Machine-learning estimates, not calculations

Compound  Functional  Remark  Result
RuTe2(100) on CaSe(100)  ML-predicted r2SCAN+rVV10  -  work of separation (WoS) 0.35 J m-2
LaPd3(100) on CdF2(110)  ML-predicted r2SCAN+rVV10  this method failed a lab check: work of separation  work of separation (WoS) 2 J m-2
Ce(111) on top of Ta2C(0001)  ML-predicted r2SCAN+rVV10  this method has passed no lab check, and failed one on pairs that react  interfacial cleavage energy 3.61 J m-2
HfIr3(111) on SrCaGe(001)  ML-predicted r2SCAN+rVV10  this method failed a lab check: work of separation  work of separation (WoS) 2.37 J m-2
TmMg(100) on ZrB12(111)  ML-predicted r2SCAN+rVV10  -  work of separation (WoS) 4.36 J m-2
Pb(111) on Pd7Se4(110)  ML-predicted r2SCAN+rVV10  -  work of separation (WoS) 1.86 J m-2
Rh(111) on top of TaB(111)  ML-predicted r2SCAN+rVV10  this method has passed no lab check, and failed one on pairs that react  interfacial cleavage energy 5.3 J m-2
Cu3Au(100) on Si(110)  ML-predicted r2SCAN+rVV10  this method failed a lab check: work of separation  work of separation (WoS) 3.09 J m-2
K2PtCl6(111) on LuPO4(100)  ML-predicted r2SCAN+rVV10  -  work of separation (WoS) 0.62 J m-2
InSe(0001) (P6_3/mmc) on InS(010)  ML-predicted r2SCAN+rVV10  -  work of separation (WoS) 0.21 J m-2
Th(100) on TmAu(111)  ML-predicted r2SCAN+rVV10  -  work of separation (WoS) 2.4 J m-2
NbAs2(20-1) on RbHoSe2(11-20)  ML-predicted r2SCAN+rVV10  this method failed a lab check: work of separation  work of separation (WoS) 0.77 J m-2